Surrogate-model predictions

Pnma Ni$_{2}$Si(001)/C2/c Ta$_{2}$O$_{5}$(100) stack | estimated r²SCAN+rVV10 (remark: this method failed a lab check: work of separation) | work of separation W$_{sep}$ 1.24 J/m^2
Pnma PtGe(001)/P4/nmm CaHBr(001) stack | estimated r²SCAN+rVV10 (remark: this method failed a lab check: work of separation) | work of separation W$_{sep}$ 0.23 J/m^2